MnCd6SnBr9F9 (Imm2); ML-r2SCAN+rVV10; estimated least direct gap slope with log volume: 0.95 eV
monoclinic Mn5Mg2Li6O10 (Cm); ML-r2SCAN+U; estimated least direct gap slope with log volume: -3.12 eV
Pd2SnF8 (C2/m); ML-r2SCAN+U; estimated least direct gap slope with log volume: 0.13 eV
monoclinic LaKSiS4 (P2_1); ML-r2SCAN+rVV10; estimated least direct gap slope with log volume: 1.88 eV
orthorhombic Ga5B2P7 (Ima2); ML-r²SCAN; estimated least direct gap slope with log volume: 1.10 eV
BaCaMgO3 (Cmcm); ML-r²SCAN; estimated least direct gap slope with log volume: -1.02 eV
Sr2AuF6 (P-1); ML-r²SCAN; estimated least direct gap slope with log volume: 0.03 eV
triclinic Ca2BaBSb5O13 (P-1); ML-r²SCAN; estimated least direct gap slope with log volume: 2.99 eV
RbSb4F13 (I4/m); ML-r2SCAN+rVV10; estimated least direct gap slope with log volume: 0.93 eV
orthorhombic Nb2Rb5S4Te9 (Immm); ML-r2SCAN+rVV10; estimated least direct gap slope with log volume: 0.93 eV
monoclinic AgGa2Cd2AlSe4S3 (P2_1); ML-r2SCAN+rVV10; estimated least direct gap slope with log volume: -2.52 eV
triclinic C16K12Cl2HgN4O2 (P-1); ML-r2SCAN+rVV10; estimated least direct gap slope with log volume: 0.31 eV
orthorhombic Mn3Sr6Si2Te9O40 (Cmme); ML-r²SCAN; estimated least direct gap slope with log volume: -0.01 eV
tetragonal SrMo2O11Se2 (I4_1/amd); ML-r2SCAN+rVV10; estimated least direct gap slope with log volume: 1.13 eV
monoclinic Li3ScAs2O8 (C2/m); ML-r²SCAN; estimated least direct gap slope with log volume: -2.19 eV
rhombohedral RbScC2O6 (R-3); ML-r²SCAN; estimated least direct gap slope with log volume: -1.09 eV
orthorhombic YInOS (Pmn2_1); ML-r2SCAN+rVV10; estimated least direct gap slope with log volume: 1.99 eV
tetragonal CaLi2SiTe4 (I-42m); ML-r2SCAN+rVV10; estimated least direct gap slope with log volume: 2.70 eV
tetragonal GaSb4F13 (I4/m); ML-r2SCAN+rVV10; estimated least direct gap slope with log volume: 3.26 eV
Sr2Ag6Sn6Ge3Se17 (C2); ML-r²SCAN; estimated least direct gap slope with log volume: 3.09 eV
monoclinic SrP2F12 (C2); ML-r2SCAN+rVV10; estimated least direct gap slope with log volume: -1.31 eV
monoclinic C9Ca6CrO3 (P2_1/m); ML-r2SCAN+rVV10; estimated least direct gap slope with log volume: 0.62 eV
rhombohedral Pb2AgLiF6 (R-3); ML-r²SCAN; estimated least direct gap slope with log volume: 0.78 eV
triclinic Cr2RbAsO10 (P-1); ML-r²SCAN; estimated least direct gap slope with log volume: 0.30 eV